Properties predicted by machine learning for possibly hypothetical materials

compound	symmetry	method	result
rhombohedral CaCrTi(PO₄)₃	R3c, No. 161	ML-r²SCAN+U and HSE06	maximum thickness-shear electromechanical coupling coefficient k² 0.2 %
triclinic (C₆H₁₀B₂)Cl₂	P1̄, No. 2	ML-r²SCAN+rVV10 shifted to the HSE06 gap	n(589 nm) 1.78
tetragonal SnZr₂SmBi₂	I4mm, No. 107	ML-r2SCAN	N(E_F) with SOC 0.506 per eV per atom
Ti2VGa	Cmcm	ML-r2SCAN	maximum local moment m_max 1.82 Bohr magnetons